According to ML-r2SCAN meta-GGA, the a-SiO2/a-HfO2 interface with Mo–Te oxide interlayer (cation ratio 50:50) (remark: a learned potential made the glass; this method failed a lab check; the HfO2 is largely crystalline) has a threshold shift of -0.651 V.
According to ML-r2SCAN+rVV10, ScIn2BiSe3S3 [P21/m] has a predicted band gap of 1.54 eV.
At the ML-r2SCAN+rVV10 level, C14H18N3OP (01-1) [P-1] shows a surface energy of 0.09 J/m².
According to ML-r2SCAN meta-GGA, BiPd2Pt4Au2 [C2/m] has a bulk modulus of 181 GPa.